Crystal & Theory & Remark & Rigid work of separation [J m-2] \\
\hline
Al$_2$O$_3$/crystalline Ir$_3$Cu interface, interfacial oxygen 7 nm⁻² & ML-r2SCAN & a learned potential made the glass & 1.4 \\
Al$_2$O$_3$/IrBa interface, interfacial oxygen 7 nm⁻² & ML-r2SCAN & a learned potential made the glass & 2.0 \\
Ca3Pb on amorphous HfSiO4 with 7 O/nm² between them & ML-r2SCAN & a learned potential made the glass & 2.4 \\
Al$_2$O$_3$/crystalline NiW interface, interfacial oxygen 4.5 nm⁻² & ML-r2SCAN & a learned potential made the glass & 2.1 \\
HfSiO$_4$/crystalline PtTi interface, interfacial oxygen 2 nm⁻² & ML-r2SCAN & a learned potential made the glass & 2.5 \\
ZrO$_2$/Sb$_3$Al interface & ML-r2SCAN & a learned potential made the glass & 1.4 \\
crystalline Sc on amorphous Al2O3 with 2 O/nm² between them & ML-r2SCAN & a learned potential made the glass & 4.3 \\
Cd3Nb on amorphous SiO2 & ML-r2SCAN & a learned potential made the glass & 0.2 \\
largely disordered Zr3Ti on amorphous HfO2 & ML-r2SCAN & a learned potential made the glass & 4.1 \\
Al$_2$O$_3$/Tc$_3$Mo interface, interfacial oxygen 7 nm⁻² & ML-r2SCAN & a learned potential made the glass & 2.0 \\
ZrO$_2$/crystalline NbRe interface & ML-r2SCAN & a learned potential made the glass & 3.4 \\
HfO$_2$/Ru$_3$Re interface & ML-r2SCAN & a learned potential made the glass & 2.1 \\
HfO$_2$/Cd$_3$Ta interface & ML-r2SCAN & a learned potential made the glass & 0.8 \\
crystalline Ti3ZrN4 on amorphous HfO2 with 7 O/nm² between them & ML-r2SCAN & a learned potential made the glass & 4.6 \\
SiO$_2$/crystalline TaPd interface & ML-r2SCAN & a learned potential made the glass & 1.7 \\
ZrO$_2$/crystalline CuRh interface & ML-r2SCAN & a learned potential made the glass & 1.3 \\